Estimates, from a fitted model

# ML-estimated elastic constant C44 [GPa]; ML-estimated thermal conductivity [W/(m K)]; ML-estimated linear thermal expansion coefficient [10⁻⁶/K]; ML-estimated compression modulus [GPa]; ML-estimated Debye temperature [kelvin]
Er0.05Y0.95 | 25.0, 11.6, 10, 41, 234
Sc0.34Zr0.4F3.66 | 17.0, 2.40, 16, 33, 343
TmPS4 | 21.5, 2.11, 11, 44, 261
titanium orthosilicate | 87, 6.1, 4.9, 170, 727
V2S [No. 227] | 99, 7.6, 10, 160, 501
PbS0.97Se0.03 | 20.4, 1.79, 21, 53, 189
PbHf3 | 56, 10.0, 10, 110, 183
RbBaF3 | 14.0, 1.89, 23, 38, 245
AsRhO4 | 84, 12.2, 6.5, 130, 454
Tb1.94Dy0.06Ti2O7 | 98, 1.98, 10, 200, 530
HfC0.8836B0.0564 | 173, 31.6, 6.9, 240, 547
Li2Fe3Se4Br27 | 6.9, 0.77, 28, 12, 130
Gd3Ti3BiO12 | 80, 1.34, 8, 170, 454
Ta0.39W0.61 | 107, 96, 5.8, 270, 327
RbRhSe2 | 28.3, 2.23, 14, 59, 240
AsPt | 23.3, 19.8, 11, 150, 196
Ni2TiO4 | 81, 6.1, 10, 180, 581
BaPbO2 [No. 166] | 26.1, 1.33, 15, 56, 203
gadolinium lithium fluoride | 37.1, 4.30, 13, 78, 364
K5In4F17 | 15.6, 2.93, 20, 40, 294
PrEu3 | 16.8, 2.93, 29, 13, 122
Cs2SCl6 | 8.0, 0.67, 42, 13, 149
Al3Br2F15 | 21.5, 2.26, 26, 20, 324
calcium monophosphide | 35.7, 3.99, 14, 58, 409